Q: What does ML-r2SCAN+rVV10 give for CaDy4O7 (space group Pmn2_1, orthorhombic)?
A: The hole mass is 2.6 m₀.

Task: estimate the ML-r2SCAN+rVV10 result for K2S(111)/MgTe2O5(010) (remark: this method failed a lab check).
Answer: W_sep 0.4 J/m^2

Q: What does ML-HSE06 give for an InO2(100) slab (space group C2/c, monoclinic) (from the bulk band edges)?
A: The IP is 7.6 eV.

Q: What does ML-r2SCAN+rVV10 give for LaCrF6 (space group P-1)?
A: The formation energy from the elements is -3.8 eV atom⁻¹.

Q: What does ML-r²SCAN give for Ag2ZrF7 (space group C2/c)?
A: The average electron effective mass is 6 m₀.

Q: What does ML-r²SCAN give for ordered Ba0.5Ca0.5Au (space group P4/mmm, tetragonal)?
A: The Drude plasma energy ħΩ_p is 5.0 eV.

Task: estimate the ML-r²SCAN result for V7As2Se (space group Pmm2, orthorhombic).
Answer: modulus of rigidity 95 GPa

Task: estimate the ML-r2SCAN+rVV10 with HSE06 band edges result for monolayer GeS on Sb(01-12) (remark: this method failed a lab check).
Answer: barrier height ΦBn 1.1 eV

Task: estimate the ML-r2SCAN+rVV10 result for TiNb2Se6 (space group C2/m, monoclinic).
Answer: Drude plasma energy ħΩ_p 3.0 eV

Q: What does ML-r2SCAN+rVV10 with HSE06 band edges give for TiN(001) on LiNbO3(11−20) (lithium niobate structure)?
A: The barrier height ΦBn is 0.8 eV.

Q: What does ML-r²SCAN give for Mn2PdTe4 (space group Fd-3m, cubic)?
A: The resistivity ρ at 300 K is 64 μΩ-cm.

Q: What does ML-r2SCAN+D4 give for a GeSn4H2(01-12) slab (space group P-3m1, trigonal)?
A: The surface energy γ is 0.6 J/m^2.

Task: estimate the ML-r²SCAN result for a Zn5AlSn2(101) slab (space group I4/mcm, tetragonal).
Answer: vacuum work function 4.2 eV

Q: What does ML-r²SCAN give for Na6OBr11 (space group P1)?
A: The hole mass is 9 m₀.

Q: What does an ML model of the study of adsorption in HSE06 (starting from r2SCAN's structures) give for a Ni3Te4(10-17) slab (space group R-3m, rhombohedral)?
A: The adsorption energy E_ads of H at the HSE06 level is 0.2 eV.

Q: What does ML-r²SCAN give for a Sc3Ni4Ge4(100) slab (space group Immm, orthorhombic)?
A: The surface energy γ is 1.9 J/m^2.

Q: What does ML-r2SCAN with HSE06 band edges give for a Ti2AlC/SiGe(001) Schottky junction (remark: this method failed a lab check)?
A: The barrier height ΦBn is 0.5 eV.

Task: estimate the ML-PBEsol result for CuCa (space group Fd-3m, cubic).
Answer: bulk modulus B0 41 GPa

Q: What does ML-r²SCAN give for Zr2TaNi3 (space group P63/mmc)?
A: The Drude plasma energy ħΩ_p is 2.9 eV.

Task: estimate the ML-r2SCAN+rVV10 with HSE06 band edges result for Pd(001) on MgF2(110) (rutile structure).
Answer: barrier height ΦBn 3.4 eV

Q: What does ML-r2SCAN with HSE06 band edges give for Y3Au2 on β-Ga2O3(100) (remark: this method failed a lab check)?
A: The barrier height ΦBn is 0.1 eV.

Q: What does ML-r2SCAN, quasi-harmonic to first order give for Zn7Ni (space group Im-3m, cubic)?
A: The r2SCAN-calculated average linear thermal expansivity at T = 300 K is 21 ppm/K.

Task: estimate the ML-r2SCAN+rVV10 result for Co(0001) on LiGaO2(100) (β-NaFeO2 structure) (remark: this method failed a lab check).
Answer: W_sep 2.0 J/m^2

Q: What does ML-r2SCAN+rVV10 give for Li2CaSc6GeSe13 (space group C2/m)?
A: The average electron effective mass is 0.4 m₀.

Q: What does ML-r²SCAN give for amorphous Al85Ca15 oxynitride with 50% N (remark: a learned potential made the glass)?
A: The εs is 10.

Task: estimate the ML-r²SCAN result for a Li2MgGeS4(010) slab (space group Pmn2_1, orthorhombic).
Answer: IP 6.2 eV

Q: What does ML-r2SCAN with HSE06 band edges give for NbO on ZnO(10-10) (remark: this method failed a lab check)?
A: The barrier height ΦBn is 0.0 eV.

Task: estimate the ML-RPBE result for a MnFeGe(0001) slab (space group P6_3/mmc, hexagonal).
Answer: ΔE_NH2* (RPBE) -0.2 eV

Task: estimate the ML-HSE06 on a learned potential's paths result for S diffusing interstitially in TlTiS4 (space group P2_1/c, monoclinic) (path: the easiest).
Answer: E_mig 0.6 eV

Q: What does ML-r²SCAN give for the (101) surface of NbAsO4 (space group P21)?
A: The surface energy γ is 0.5 J/m^2.

Q: What does ML-HSE06 give for K6In5Ga3Ge2O19 (space group P-1, triclinic)?
A: The predicted bandgap is 3.8 eV.

Q: What does ML-r2SCAN and r2SCAN+rVV10 give for RbLaMnSb2Se6 (space group P-6m2, hexagonal)?
A: The optical permittivity ε_opt is 9.